Estimates for ideal, clean interfaces

[ML-r2SCAN+rVV10] SrS2(112) on NaInSe2(10-14): separation work = 0.61 J/m^2
[ML-r2SCAN+rVV10] Mo5Ge3(110) on LiPd(10-10): separation work = 3.21 J/m^2
[ML-r2SCAN+rVV10] Ag(111) on Rb2TeCl6(100) (remark: this method failed a lab check: work of separation): separation work = 0.27 J/m^2
[ML-r2SCAN+rVV10] InGaAs2(100) [zincblende (110)] on As2S3(010): separation work = 0.37 J/m^2
[ML-r2SCAN+rVV10] MoN(0001)–Y(0001) interface (remark: this method has passed no lab check, and failed one on pairs that react): ideal work of separation (W_sep) = 4.48 J/m^2
[ML-r2SCAN+rVV10] Cmcm CaAg(010) on I41md TaP(001): separation work = 2.25 J/m^2
[ML-r2SCAN+rVV10] Ni5Ge3(100) on TiW(100) [bcc (100)]: separation work = 4.98 J/m^2
[ML-r2SCAN+rVV10] Pd3Sn(111) on MgBr2(0001) (remark: this method failed a lab check: work of separation): separation work = 0.38 J/m^2
[ML-r2SCAN+rVV10] Pnma SrCaSi(100) on Pmc21 AlGaN2(110) [wurtzite (10-10)]: separation work = 1.67 J/m^2
[ML-r2SCAN+rVV10] Ni2Si(210)–Ga(010) interface (remark: this method has passed no lab check, and failed one on pairs that react): ideal work of separation (W_sep) = 2.66 J/m^2
[ML-r2SCAN+rVV10] NbRu(101) on PtCoO2(0001): separation work = 6.59 J/m^2
[ML-r2SCAN+rVV10] P63/mmc Nb2AlC(0001) on Pbcn W2C(010): separation work = 5.55 J/m^2
[ML-r2SCAN+rVV10] PrCd(100) on PtTe(0001): separation work = 1.94 J/m^2
[ML-r2SCAN+rVV10] WSi2(101) on NaInSe2(10-14) (remark: this method failed a lab check: work of separation): separation work = 0.81 J/m^2
[ML-r2SCAN+rVV10] monoclinic HfZrO4(001) [ferroelectric hafnia (100)] on HfO2(001) [Pbca]: separation work = 3.92 J/m^2
[ML-r2SCAN+rVV10] Sm(0001) on ZrN(100): separation work = 2.26 J/m^2